According to ML-r2SCAN+rVV10 shifted to the HSE06 gap, Rb2KSbBr6 in Fm-3m has an α_dir(589 nm) of 0.0 per μm.
At the ML-r2SCAN+rVV10 shifted to the HSE06 gap level, ordered CsSn3.5Ge0.5Pb4S7 in R-3m shows an α_dir(589 nm) of 17.4 per μm.
At the ML-r2SCAN shifted to the HSE06 gap level, ScCrIn3Au3S12 in R-3 shows an α_dir(589 nm) of 9.9 per μm.
At the ML-r2SCAN+rVV10 shifted to the HSE06 gap level, CsRb2InCl6 in P2_1/c shows an α_dir(589 nm) of 0.0 per μm.
At the ML-r2SCAN+U shifted to the HSE06 gap level, Cd2Zn(NbO3)2 in C2/m shows an α_dir(589 nm) of 15.2 per μm.
According to ML-r2SCAN shifted to the HSE06 gap, SiSn2C3 in P-1 has an α_dir(589 nm) of 1.2 per μm.
At the ML-r2SCAN+rVV10 shifted to the HSE06 gap level, Sb4Se5Cl2 in Pnma shows an α_dir(589 nm) of 3.1 per μm.
According to ML-r2SCAN shifted to the HSE06 gap, NaRaY(BiO3)2 in R-3 has an α_dir(589 nm) of 0.0 per μm.
At the ML-r2SCAN shifted to the HSE06 gap level, Cs2AgF6 in I4/mmm shows an α_dir(589 nm) of 0.1 per μm.
According to ML-r2SCAN shifted to the HSE06 gap, NaCuHf2Se5 in Cmcm has an α_dir(589 nm) of 5.6 per μm.
According to ML-r2SCAN+U shifted to the HSE06 gap, barium iron tantalate in P-3m1 has an α_dir(589 nm) of 0.0 per μm.
According to ML-r2SCAN shifted to the HSE06 gap, NaAgI2O8 in P3 has an α_dir(589 nm) of 0.0 per μm.
According to ML-r2SCAN+U+rVV10 shifted to the HSE06 gap, HgMnCl4 in P2/m has an α_dir(589 nm) of 0.0 per μm.
At the ML-r2SCAN+U+rVV10 shifted to the HSE06 gap level, CsFrFe2Cl8 in Pbam shows an α_dir(589 nm) of 0.0 per μm.
According to ML-r2SCAN+U shifted to the HSE06 gap, CoNb2(V2O7)3 in P2_1/c has an α_dir(589 nm) of 0.0 per μm.
At the ML-r2SCAN shifted to the HSE06 gap level, Ca2TmPO6 in Pc shows an α_dir(589 nm) of 0.0 per μm.
According to ML-r2SCAN+rVV10 shifted to the HSE06 gap, C13H15BrO7 in P1 has an α_dir(589 nm) of 0.0 per μm.
According to ML-r2SCAN+rVV10 shifted to the HSE06 gap, Ba2TmO3I in P4/nmm has an α_dir(589 nm) of 0.0 per μm.
According to ML-r2SCAN+rVV10 shifted to the HSE06 gap, Y2CClF in P3m1 has an α_dir(589 nm) of 2.5 per μm.
According to ML-r2SCAN shifted to the HSE06 gap, LaRb(SO4)2 in P-3m1 has an α_dir(589 nm) of 0.0 per μm.
At the ML-r2SCAN+U+rVV10 shifted to the HSE06 gap level, MnBr2Cl2 in C2/c shows an α_dir(589 nm) of 30.5 per μm.
According to ML-r2SCAN+rVV10 shifted to the HSE06 gap, Na2MgTl3Cl3F4 in P-1 has an α_dir(589 nm) of 0.0 per μm.
According to ML-r2SCAN+rVV10 shifted to the HSE06 gap, LaAuSnTe3 in P2_1/m has an α_dir(589 nm) of 20.2 per μm.
According to ML-r2SCAN+rVV10 shifted to the HSE06 gap, Cs2OsBr4Cl2 in C2/m has an α_dir(589 nm) of 0.1 per μm.
At the ML-r2SCAN shifted to the HSE06 gap level, RbPuSeS in R3m shows an α_dir(589 nm) of 0.0 per μm.
According to ML-r2SCAN+U shifted to the HSE06 gap, SrMg30CuO32 in P4/mmm has an α_dir(589 nm) of 0.0 per μm.
At the ML-r2SCAN+U shifted to the HSE06 gap level, Rb3Cr(OH)6 in R-3c shows an α_dir(589 nm) of 0.0 per μm.
According to ML-r2SCAN+U shifted to the HSE06 gap, BaFeRhO6 in P312 has an α_dir(589 nm) of 17.8 per μm.
According to ML-r2SCAN shifted to the HSE06 gap, ordered K0.5Na0.5ZnAg2As6 in P2/m has an α_dir(589 nm) of 20.1 per μm.
At the ML-r2SCAN+rVV10 shifted to the HSE06 gap level, C32H32CuN2O10 in P-1 shows an α_dir(589 nm) of 0.0 per μm.
According to ML-r2SCAN+U+rVV10 shifted to the HSE06 gap, Ca2GaO3Br in P4/nmm has an α_dir(589 nm) of 0.0 per μm.
At the ML-r2SCAN+rVV10 shifted to the HSE06 gap level, Rb2SnZn2Se4 in C2/m shows an α_dir(589 nm) of 0.2 per μm.